ML-DFT-r2SCAN gives Sc3As2S [P-3m1] a mean sound speed of 4.24 km/s. ML-DFT-r2SCAN gives LaScAg$_{2}$ [#123] a mean sound speed of 2.02 km/s. ML-DFT-r2SCAN gives ScV$_{2}$Si$_{6}$ [#21] a mean sound speed of 6.22 km/s. ML-DFT-r2SCAN gives Pd$_{2}$Ti$_{2}$Zn [#139] a mean sound speed of 2.73 km/s. ML-r2SCAN+U predicts that CaFeTi(AsO4)3 [R3c] has a mean sound speed of 4.09 km/s. ML-DFT-r2SCAN gives Ti2CrPt [P4/mmm] a mean sound speed of 3.07 km/s. ML-r2SCAN+rVV10 gives K$_{2}$PdSe$_{2}$ [#71] a mean sound speed of 2.24 km/s. ML-DFT-r2SCAN gives Ni7GeSb2P2 [I4/mmm] a mean sound speed of 3.21 km/s. ML-DFT-r2SCAN gives Cs2Cu2HfS5 [C2/m] a mean sound speed of 2.08 km/s. ML-DFT-r2SCAN predicts that Cu5Re3MoO12 [C2/m] has a mean sound speed of 2.80 km/s. ML-DFT-r2SCAN gives Al$_{2}$Hf$_{3}$N$_{5}$ [#194] a mean sound speed of 4.48 km/s. ML-DFT-r2SCAN gives Ca$_{12}$LaCd$_{6}$Ni$_{4}$Rh$_{3}$ [#63] a mean sound speed of 2.35 km/s. ML-DFT-r2SCAN predicts that Cs2Ca2Si5O13 [P2/m] has a mean sound speed of 3.47 km/s. ML-DFT-r2SCAN gives Ba$_{3}$RhC$_{4}$ [#12] a mean sound speed of 1.95 km/s. ML-r2SCAN+U gives KMn$_{2}$FeO$_{6}$ [#1] a mean sound speed of 3.72 km/s. ML-r2SCAN+U gives KVH3BP2O10 [C2/c] a mean sound speed of 3.97 km/s. ML-DFT-r2SCAN gives Lu$_{6}$Zr$_{12}$Ge$_{2}$Sb$_{4}$PdAu$_{2}$ [#189] a mean sound speed of 2.73 km/s. ML-DFT-r2SCAN predicts that ZrTiZn$_{4}$Pd$_{3}$Au$_{3}$ [#67] has a mean sound speed of 2.16 km/s. ML-r2SCAN+rVV10 predicts that YSnOS$_{2}$ [#129] has a mean sound speed of 2.90 km/s. ML-DFT-r2SCAN predicts that Mg7Sc44TeN15 [P-3m1] has a mean sound speed of 3.91 km/s. ML-DFT-r2SCAN gives CaAs2O6 [P2/m] a mean sound speed of 4.43 km/s. ML-DFT-r2SCAN gives Ca$_{2}$LaAg$_{3}$ [#123] a mean sound speed of 1.93 km/s. ML-DFT-r2SCAN gives Al15Si [Pm-3m] a mean sound speed of 4.06 km/s. ML-DFT-r2SCAN predicts that LaIn3(BO3)4 [C2/m] has a mean sound speed of 3.48 km/s.